ML-estimated bandgap [Li2RuS3 (lithium ruthenium sulfide)] = 0.67 eV

In addition, the ML-estimated fundamental gap of Cs2Si2Hg3S8 is 2.74 eV.

Yes — the room-temperature ML-estimated band gap of KAlS2 (potassium aluminum sulfide) is 5.44 electron volts.

The ML-estimated E_g of Y6Cd7S17Co, for what it's worth, is 2.33 eV.